Properties predicted by machine learning for known or invented materials (not calculations)

With ML-r2SCAN+rVV10, we obtain for Sn(101)/Sm$_2$O$_2$Te(101) (remark: this method failed a lab check) a work of interfacial separation of 0.7 J/m².
With ML-r2SCAN+rVV10 with HSE06 band edges, we obtain for the Cu(100)/Bi$_2$GeTe$_4$(0001) interface (remark: this method failed a lab check) an electron barrier height of -0.5 eV.
With ML-r2SCAN+rVV10, we obtain for the (20$\bar{1}$) Tb$_2$NBr$_3$ surface in C2/m a specific surface energy of 0.2 J/m².
With an ML model of the study of a defect (r2SCAN+rVV10, against HSE06's band edges), we obtain for a ruthenium interstitial defect (Ru$_\text{i}$) in K$_{10}$RbNaO$_6$ in P4 (remark: further charges may be stable) a defect formation energy (DFE) with E$_F$ at the center of the band gap, under defect-favoring growth conditions of 3.6 eV.